tetragonal Cd11MgS16Zn4 (I-42m), missing Zn atom (VZn) by ML-HSE06 (remark: further charges may be stable) → (0/-) charge transition level above the VBM 1.09 eV